Machine-learning estimates for possibly hypothetical materials (not first-principles results)

ML-DFT-r2SCAN predicts that ThHg2 (space group P63/mmc) has an interband contribution to ε_2 at 3 eV of 11.7.
ML-DFT-r2SCAN gives Ti7MoCN5 (space group P21/m) an interband contribution to ε_2 at 3 eV of 10.8.